These calculated values have been blurred a little, so none is exact.

For reference, the approximate r²SCAN+rVV10 with HSE06 band edges conduction offset (film less substrate) for the rhombohedral SnSb$_2$Te$_4$(0001)/cubic K$_2$O(111) interface is -2.90 eV.
The short answer is that the approximate r²SCAN+rVV10 with HSE06 band edges conduction offset (film less substrate) for the orthorhombic Ag$_2$SO$_4$(001)/rhombohedral Ba$_3$Nb$_2$O$_8$(0001) interface is about -1.9 eV.
In the approximate r²SCAN+rVV10 with HSE06 band edges description of the cubic Sc$_2$O$_3$(110)/cubic RbF(100) interface, the conduction offset (film less substrate) is 0.8 eV.
For the tetragonal SnO$_2$(110)/rock-salt MgO(100) interface, the conduction offset (film less substrate) expected from approximate r²SCAN+rVV10 with HSE06 band edges is about -4.75 eV.
The approximate r²SCAN+rVV10 with HSE06 band edges functional places the conduction offset (film less substrate) for the α-SrTa$_2$O$_6$(100)/cubic ZnSe(110) interface at -1.48 eV.
For reference, the approximate r²SCAN+rVV10 with HSE06 band edges conduction offset (film less substrate) for the tetragonal MgF$_2$(100)/monoclinic Al$_2$O$_3$(100) interface is about -0.01 eV.
The approximate r²SCAN+rVV10 with HSE06 band edges data give the conduction offset (film less substrate) for R-3m RbSmS2(0001) on R-3m Bi2GeTe4(0001) (remark: 4f levels left out) as 3.3 eV.
The approximate r²SCAN+rVV10 with HSE06 band edges functional places the conduction offset (film less substrate) for the tetragonal Zr$_3$GeO$_8$(001)/trigonal CaZn$_2$As$_2$(0001) interface at about -0.42 eV.
For a system consisting of the PbFCl-type LaSF(001)/tetragonal GeO$_2$(100) interface, the approximate r²SCAN+rVV10 with HSE06 band edges conduction offset (film less substrate) is 1.54 eV.
Modelling the rock-salt MgO(100)/rhombohedral InSe(0001) interface with approximate r²SCAN+rVV10 with HSE06 band edges, one finds that the conduction offset (film less substrate) is about 4.44 eV.
Based on approximate r²SCAN+rVV10 with HSE06 band edges, the conduction offset (film less substrate) for the δ-ZnCl$_2$(010)/hexagonal InGaO$_3$(10$\bar{1}$0) interface is estimated at 1.92 eV.
In the case of the cubic C(110)/cubic Rb$_2$PbCl$_6$(110) interface, the conduction offset (film less substrate) from approximate r²SCAN+rVV10 with HSE06 band edges is 2.8 eV.
[approximate r²SCAN+rVV10 with HSE06 band edges] The conduction offset (film less substrate) for Pa-3 MgTe2(100) on P42/nmc ZrO2(001) is about -0.33 eV.
In approximate r²SCAN+rVV10 with HSE06 band edges, the conduction offset (film less substrate) associated with the cubic Cs$_2$GeF$_6$(110)/cubic CsAu(110) interface is about 0.51 eV.
